A fitted model's guesses for materials that may not exist:

ML-DFT-r2SCAN predicts that tetragonal Sc₃C₄(110) surface [P4/mnc] has a specific surface energy of 1.4 J m-2.